## BiBO3 (P2/m), Sn on Bi's site, in the growth that favours it most
ML-r²SCAN+rVV10 with HSE06 band edges results
remark: further charges may be stable
midgap formation energy: 1.3 eV

## BaZn₂P₂ (P-3m1)
ML-r2SCAN results
electron effective mass m*: 0.3 mₑ